Estimates for ideal, clean interfaces

P63/mmc Mg(10-10) on C2/m NbSb2(10-1)
functional: estimated r²SCAN+rVV10
ideal work of separation (W_sep): 1.19 J m⁻²

hexagonal ZnO (0001)A/cubic Ar (111) stack
functional: estimated r²SCAN+rVV10
ideal work of separation (W_sep): 0.06 J m⁻²

Ir (001)/TiAl-ended Ti3AlC (111) interface
functional: estimated r²SCAN+rVV10
remark: this method has passed no lab check, and failed one on pairs that react
separation work: 6.42 J m⁻²

orthorhombic P (010)/cubic PbSe (100) stack
functional: estimated r²SCAN+rVV10
ideal work of separation (W_sep): 0.41 J m⁻²

tetragonal YB4 (100)/hexagonal NiSb (10-10) stack
functional: estimated r²SCAN+rVV10
ideal work of separation (W_sep): 1.87 J m⁻²

Cmcm SrSn(010) on Pmc21 AlGaN2(100) [wurtzite (11-20)]
functional: estimated r²SCAN+rVV10
remark: this method failed a lab check: work of separation
ideal work of separation (W_sep): 0.9 J m⁻²

Fm-3m Cu(100) on P63/mmc Li3P(0001)
functional: estimated r²SCAN+rVV10
remark: this method failed a lab check: work of separation
ideal work of separation (W_sep): 1.23 J m⁻²

tetragonal Ta2Se (001)/monoclinic Ta2Se3 (10-1) stack
functional: estimated r²SCAN+rVV10
ideal work of separation (W_sep): 0.48 J m⁻²